These calculated values have been blurred a little, so none is exact.

Density functional theory with approximate r²SCAN puts the lowest energy found relative to the nearest-neighbour configuration for defects 4.78 Å apart in charge state +2 for a nitrogen-on-oxygen substitution adjacent to a molybdenum-on-indium substitution (N_O–Mo_In) in bixbyite indium(III) oxide (Ia-3) at 1.15 eV.
Approximate HSE | a tantalum-on-molybdenum substitution adjacent to a fluorine-on-sulfur substitution (Ta_Mo–F_S) in molybdenite (molybdenum disulphide) (P63/mmc) | association energy (neutral pair from neutral constituents, isolated defects minus complex) | about 1.5 eV
Method: approximate r2SCAN+rVV10; property: work of separation (WoS); structure: P21/c La2SiO5(010) on P-31m Li2ZrF6(10-11); value: 0.85 J/m².
For a nitrogen vacancy defect adjacent to antisite silicon on the nitrogen sublattice (Vac_N–Si_N) in β-silicon nitride, the approximate r²SCAN metastable E(-1/-2) - E_VBM is about 2.88 eV.
The E_mig for 3D diffusion obtained with approximate r²SCAN for tungsten-vacancy-assisted migration of tungsten-site chromium in bcc tungsten (Im-3m) (remark: The final single points moved r2SCAN's barrier by +0.25 eV, so it depends on the k-points, or on which electronic state a run finds) is about 1.86 eV.
System: the TaC(100)/single-layer PdSe2 junction (remark: the sheet didn't stay whole); functional: approximate r2SCAN+rVV10; rigid work of separation: about 1.75 J/m².
We consider Zn migration by the interstitial mechanism in SiC (P63mc, 4H, charge 0), for which the approximate HSE migration energy for two-dimensional diffusion in the (0 0 1) plane is 0.8 eV.
